Rough figures, taken from calculations and perturbed at random

Within approximate HSE06, Lu on Hf's site next to Zr on Hf's site in monoclinic HfO2 (P21/c) is found to have a binding energy for all-neutral constituents of -0.01 eV.
The N_O-V_O complex in hexagonal La2O3 (P-3m1) was studied in approximate HSE06 (remark: the host may rearrange around N_O(+2); a level of N_O–v_O may be missing), where its stabilization energy of the pair in N_O(+2) + v_O(+2) → N_O–v_O(+4) equals -0.1 eV.
Be substituting for Ga and a single Hf atom replacing Ga side by side in beta-Ga2O3 was studied in approximate HSE06, where its energy released by the reaction Be_Ga(0) + Hf_Ga(+1) → Be_Ga–Hf_Ga(+1) equals 0.13 eV.
Within approximate HSE06, Ge on Al's site next to Ti on Al's site in wurtzite AlN is found to have a defect-pair binding energy for Ge_Al(+1) + Ti_Al(+1) → Ge_Al–Ti_Al(+2) of -0.42 eV.
Substitutional C on the O sublattice paired with a Ga_Hf substitution in HfZrO4 (Pc) (an ordered alloy) was studied in approximate HSE06, where its binding energy for C_O(+2) + Ga_Hf(-1) → C_O–Ga_Hf(+1) equals 2.36 eV.
The first-neighbour pair formed by one C atom in place of a host O atom and interstitial H in bixbyite In2O3 (Ia-3) was studied in approximate HSE06 (remark: the host may rearrange around C_O–H_i(+3)), where its binding energy (attraction positive) for C_O(+2) + H_i(+1) → C_O–H_i(+3) equals 0.13 eV.
Within approximate HSE06, Ga on As's site next to Zn on Ga's site in zinc-blende GaAs (F-43m) is found to have a binding energy (positive if they attract) (Ga_As(+1) + Zn_Ga(-1) + h⁺ → Ga_As–Zn_Ga(+1)) of 0.84 eV.
C at a site normally held by O paired with a single Y atom replacing Zr at nearest-neighbour distance in monoclinic ZrO2 (P21/c) was studied in approximate HSE06, where its energy lowering upon pairing, C_O(+3) + Y_Zr(-1) → C_O–Y_Zr(+2) equals 0.66 eV.
Within approximate HSE06, the N_O substitutional defect and N occupying one O site on neighbouring sites in α-quartz SiO2 (P3221) is found to have a complex binding energy, N_O(-1) + N_O(-1) → N_O–N_O(-2) of -1.03 eV.
The As_Si-F_C pair in 4H-SiC was studied in approximate HSE06, where its fixed-charge binding energy (q = 0) equals 2.04 eV.
Within approximate HSE06, the Hf-on-Al substitution immediately neighbouring the Ga-on-Al substitution in α-Al2O3 is found to have a binding energy of the pair in charge state +1 of 0.03 eV.
H at an interstitial site paired with the As-on-B substitution at nearest-neighbour distance in c-BAs was studied in approximate HSE06, where its pair binding energy for a Fermi level at the valence band's top equals 0.31 eV.
The Fe_Ga-H_i pair in wurtzite GaN was studied in approximate HSE06, where its binding energy of the +1 complex equals 0.27 eV.
Within approximate HSE06, C in place of one Si atom next to a H_i interstitial in silicon is found to have a Fermi-level-dependent binding energy at the valence band's top of 0.61 eV.
Hf occupying one In site next to the Hf_In substitutional defect in InGaZnO4 (P2/m) (an ordered alloy) was studied in approximate HSE06, where its pair binding energy for a Fermi level at the valence band's top equals -0.04 eV.